Formula & Symmetry & System & Functional & Formation energy [eV] \\
\hline
ScAgHfO4 & P4/nmm & neutral O vacancy, O-rich & ML-r2SCAN & 3.73 \\